# ML estimates for possibly hypothetical materials (not first-principles results)

## Er-Ir-Pd-Al compound Er₂IrPdAl₄ (space group Amm2, #38)
ML-r2SCAN results
remark: 4f levels left out
estimated band gap: 0.00 eV

## NaZnAl (space group Pnma)
ML-r2SCAN results
estimated band gap: 0.00 eV